Estimates, from a fitted model

For each compound: ML-estimated energy gap [eV]; ML-estimated bulk modulus K [GPa]; ML-estimated formation enthalpy per atom [eV per atom]
As3Cr2K3S12: 1.43 20.4 -0.69
Sn0.6Ge0.4PbS3: 1.87 26.4 -0.52
ZrO0.05S1.95: 1.84 37.1 -1.80
Y3Ge5N9O: 3.29 155 -1.00
InAg(SO4)2: 4.17 50 -1.50
Ga0.2Si0.8: 0.70 84 0.02
ordered KSnI1.5Br1.5 (Pm-3m): 1.59 16.2 -1.13
SrY2Te4: 1.59 42.1 -1.73
Fe1.74Ni0.26O3: 2.02 207 -1.67
Hf0.8Fe0.2O2: 3.38 197 -3.39
Cs2CdGe3Te8 (P212121): 1.14 14.5 -0.46
Mg(SbS2)2: 1.68 28.4 -0.67
Ni0.07Hg0.93F2: 4.05 87 -1.63
InAs0.97P0.03: 0.42 59 -0.30
DyAl3Br12: 5.10 9.5 -1.57
Ba2InSb5O12: 3.14 47.0 -1.95